CaZn2Cr6S7O14 (space group R-3m) by ML-r2SCAN meta-GGA → electronic contribution to the dielectric constant from r2SCAN 5.84
CuAlS4 (space group Pc, monoclinic) by ML-HSE06 hybrid DFT → ε∞ 5.88
Li6TaNbTe8 (space group P-4m2) by ML-r2SCAN and r2SCAN+rVV10 → ε∞ 4.63
Hf3Si2Sn3O16 (space group C222) by ML-HSE06, on the structure from r2SCAN → electronic contribution to the relative permittivity at the HSE06 level 3.59
MgMnMo2O8 (space group C2/m, monoclinic) by ML-r2SCAN meta-GGA → electronic contribution to the dielectric constant from r2SCAN 3.65
K2MgMoO2(PO4)2 (space group P1, triclinic) by ML-HSE06 hybrid DFT → ε∞ 2.66
Co2Al3VO8 (space group C2/m) by ML-HSE06 hybrid DFT → ε∞ 3.73
BaSrPt4S6 (space group P41212) by ML-HSE06 hybrid DFT → ε∞ 7.15